# Output of a DFT surrogate for possibly hypothetical materials

ML-HSE06+SOC predicts that In$_{0.1875}$Al$_{0.8125}$As$_{0.3125}$P$_{0.6875}$/Si$_{1-x}$Ge$_{x}$ (x = 0.96875), pseudomorphic on Si(001) has an estimated bandgap of In$_{0.1875}$Al$_{0.8125}$As$_{0.3125}$P$_{0.6875}$ of 1.64 eV.

ML-HSE06+SOC predicts that In0.3125Al0.5Ga0.1875As0.1875P0.8125/In0.4375Ga0.5625As0.8125P0.1875 on GaAs(001) has an estimated bandgap of In$_{0.3125}$Al$_{0.5}$Ga$_{0.1875}$As$_{0.1875}$P$_{0.8125}$ of 2.06 eV.

ML-HSE06+SOC predicts that InAs$_{1-x}$P$_{x}$ (x = 0.875)/Zn$_{0.75}$Mg$_{0.25}$S$_{0.375}$Se$_{0.625}$, pseudomorphic on Zn$_{0.875}$Cd$_{0.125}$Se(001) has an estimated bandgap of InAs$_{0.125}$P$_{0.875}$ of 1.26 eV.

ML-HSE06+SOC gives AlSb/Hg$_{0.0625}$Zn$_{0.8125}$Cd$_{0.125}$Te, pseudomorphic on InAs(001) an estimated bandgap of AlSb of 1.42 eV.

ML-HSE06+SOC predicts that In$_{0.75}$Ga$_{0.25}$As$_{0.75}$Sb$_{0.25}$/In$_{x}$Ga$_{1-x}$As (x = 0.8125), pseudomorphic on InAs(110) has an estimated bandgap of In$_{0.75}$Ga$_{0.25}$As$_{0.75}$Sb$_{0.25}$ of 0.143 eV.

ML-HSE06+SOC gives AlSb/In0.3125Ga0.6875Sb on In0.25Ga0.75As(001) an estimated bandgap of AlSb of 0.88 eV.

ML-HSE06+SOC predicts that In$_{x}$Ga$_{1-x}$Sb (x = 0.25)/In$_{x}$Ga$_{1-x}$As (x = 0.375), pseudomorphic on InP(001) has an estimated bandgap of In$_{0.25}$Ga$_{0.75}$Sb of 0.413 eV.

ML-HSE06+SOC gives AlAs$_{1-x}$P$_{x}$ (x = 0.4375)/In$_{0.1875}$Al$_{0.1875}$Ga$_{0.625}$As, pseudomorphic on In$_{0.25}$Al$_{0.75}$P(001) an estimated bandgap of AlAs$_{0.5625}$P$_{0.4375}$ of 2.03 eV.

ML-HSE06+SOC gives In$_{x}$Ga$_{1-x}$As (x = 0.125)/AlAs, pseudomorphic on In$_{0.25}$Ga$_{0.75}$As(110) an estimated bandgap of In$_{0.125}$Ga$_{0.875}$As of 0.89 eV.

ML-HSE06+SOC predicts that In$_{0.4375}$Al$_{0.5}$Ga$_{0.0625}$Sb/GaAs$_{1-x}$Sb$_{x}$ (x = 0.3125), pseudomorphic on GaAs(001) has an estimated bandgap of In$_{0.4375}$Al$_{0.5}$Ga$_{0.0625}$Sb of 0.446 eV.

ML-HSE06+SOC predicts that In$_{0.25}$Ga$_{0.75}$As$_{0.4375}$P$_{0.5625}$/In$_{x}$Al$_{1-x}$As (x = 0.5625), pseudomorphic on AlAs(110) has an estimated bandgap of In$_{0.25}$Ga$_{0.75}$As$_{0.4375}$P$_{0.5625}$ of 1.57 eV.

ML-HSE06+SOC predicts that CdS$_{1-x}$Se$_{x}$ (x = 0.375)/In$_{0.4375}$Ga$_{0.5625}$P$_{0.5}$Sb$_{0.5}$, pseudomorphic on In$_{0.75}$Al$_{0.25}$As(001) has an estimated bandgap of CdS$_{0.625}$Se$_{0.375}$ of 1.73 eV.

ML-HSE06+SOC gives Si/MgS$_{1-x}$Se$_{x}$ (x = 0.75), pseudomorphic on Ge(110) an estimated bandgap of Si of 0.92 eV.

ML-HSE06+SOC gives GaAs0.25Sb0.75/In0.0625Al0.9375As on In0.34Al0.66As(110) an estimated bandgap of GaAs$_{0.25}$Sb$_{0.75}$ of 0.55 eV.

ML-HSE06+SOC predicts that GaAs/Zn$_{x}$Mg$_{1-x}$Se (x = 0.75), pseudomorphic on GaAs(001) has an estimated bandgap of GaAs of 1.31 eV.

ML-HSE06+SOC gives GaAs$_{1-x}$Sb$_{x}$ (x = 0.625)/Ge, pseudomorphic on In$_{0.375}$Al$_{0.3125}$Ga$_{0.3125}$As(001) an estimated bandgap of GaAs$_{0.375}$Sb$_{0.625}$ of 0.69 eV.